Neural-network predictions.

TmBi2O4Cl (space group P4/mmm) was studied in ML-r2SCAN (remark: without LO-TO splitting), where its highest zone-center phonon equals 554 cm-1.